| crystal | symmetry | theory | bulk modulus [GPa] |
|---|---|---|---|
| La3Co2Zn9 | Immm | ML-PBEsol | 80 |
| TlSr2Mo2ReO12 | I41/a | ML-r2SCAN | 54 |
| Ni3Ge | Pm-3m | ML-PBEsol | 223 |
| K3Ho(PO4)2 | P21/m | ML-r2SCAN | 63 |
| NaNiMn12Fe3W6O36 | P1 | ML-r2SCAN+U | 131 |
| BiIn7Se20 | Cm | ML-r2SCAN+rVV10 | 22.4 |
| TiGaS2 | P21/m | ML-r2SCAN | 42.4 |
| SrTaAu2Ge | Imm2 | ML-r2SCAN | 98 |